* Pm-3m CsBr (100) on top of Pnma GeSe (100): ML-r2SCAN+rVV10 with HSE06 band edges valence offset (film less substrate) -1.82 eV